These calculated values have been blurred a little, so none is exact.

System: Sn in place of Al or In at the interface of In0.5Al0.5As on InP(001) (1.43×10¹⁴ per cm²); functional: approximate hybrid DFT (HSE06); energy change on moving the impurity from the main interface site to the In site in the second atomic layer of In0.5Al0.5As: about 0.0 eV.
If approximate hybrid DFT (HSE06) is used for the copper interstitial at the interface between Al0.25Ga0.75N and the GaN(0001) substrate (2.85 × 10¹⁴ atoms per square centimeter), the resulting energy of the interstitial configuration in the interior of the GaN layer, measured from the primary interface site is 0.09 eV.
Turning to an interfacial In_Ge or In_Si defect in the Si0.5Ge0.5/Si(111) heterostructure (1.95 × 10¹⁴ atoms per square centimeter) (remark: the alloy is an ordered stand-in), the approximate DFT (r2SCAN) energy change on moving the impurity from the main interface site to a substitutional site in the first silicon atomic layer amounts to about 0.15 eV.
According to approximate DFT (r2SCAN), the energy change on moving the impurity from the main interface site to the Ga site in the second atomic layer of GaAs for Be in place of Al or Ga at the interface of Al0.5Ga0.5As on GaAs(001) (1.56×10¹⁴ per cm²) equals 0.0 eV.
The interstitial energy in the germanium interior with respect to the main interface site obtained with approximate DFT (r2SCAN) for the Ge/Si(110) heterojunction with H incorporated interstitially at the interface (1.59 × 10¹⁴ atoms per square centimeter) is 0.01 eV.
Applied to P in place of As at the interface of Al0.5Ga0.5As on GaAs(001) (1.56×10¹⁴ per cm²), approximate hybrid DFT (HSE06) gives the relative energy when substituting for As in the first GaAs atomic layer (main interface site = 0) as about 0.0 eV.
Method: approximate DFT (r2SCAN); property: relative energy when substituting for N in the first AlN atomic layer (main interface site = 0); structure: O in place of N at the interface of AlN on GaN(0001) (2.85×10¹⁴ per cm²); value: 0.3 eV.
Within the approximate DFT (r2SCAN) approximation, the energy of the interstitial configuration in the interior of the GaAs layer, measured from the primary interface site for H as an interstitial at the interface of In0.5Ga0.5P on GaAs(001) (1.56×10¹⁴ per cm²) takes the value about 0.2 eV.
As for aluminum replacing germanium or silicon at the interface between the Ge layer and the Si0.25Ge0.75(001) substrate (1.59 × 10¹⁴ atoms per square centimeter) (remark: the alloy is an ordered stand-in), the site energy when replacing a host atom in the second germanium atomic layer, with the main interface site taken as zero with approximate hybrid DFT (HSE06) comes out at -0.01 eV.
For a system consisting of Te in place of As at the interface of AlAs on GaAs(001) (1.56×10¹⁴ per cm²), the approximate DFT (r2SCAN) energy change on moving the impurity from the main interface site to the As site in the bulk of AlAs is 0.1 eV.
Here the site energy when replacing a host atom in the second silicon atomic layer, with the main interface site taken as zero for an interfacial C_Ge or C_Si defect in the Si0.5Ge0.5/Si(111) heterostructure (1.95 × 10¹⁴ atoms per square centimeter) (remark: the alloy is an ordered stand-in) is given by approximate hybrid DFT (HSE06) as about 0.0 eV.
Within the approximate DFT (r2SCAN) approximation, the site energy when replacing a host atom in the second germanium atomic layer, with the main interface site taken as zero for Tl in place of Ge at the interface of GaAs on Ge(110) (1.46×10¹⁴ per cm²) takes the value about 0.1 eV.
With approximate hybrid DFT (HSE06), the relative energy when substituting for Ge in the bulk-like region of Ge (main interface site = 0) for phosphorus substituted for germanium or silicon at the interface of Ge grown on Si(001) (1.69 × 10¹⁴ atoms per square centimeter) is 0.27 eV.
In this work, the site energy when replacing a host atom in the second germanium atomic layer, with the main interface site taken as zero for aluminum substituted for germanium or silicon at the interface of Ge grown on Si(111) (1.95 × 10¹⁴ atoms per square centimeter) at the approximate DFT (r2SCAN) level is -0.03 eV.
The predicted energy change on moving the impurity from the main interface site to the As site in the second atomic layer of In0.5Al0.5As for N_As at the In0.5Al0.5As/In0.5Ga0.5As(001) interface (1.44 × 10¹⁴ atoms per square centimeter), using approximate hybrid DFT (HSE06), is about 0.0 eV.
Our approximate DFT (r2SCAN) estimate of the site energy when replacing a host atom in the second germanium atomic layer, with the main interface site taken as zero for In in place of Ge or Si at the interface of Ge on Si(001) (1.69×10¹⁴ per cm²) is -0.01 eV.
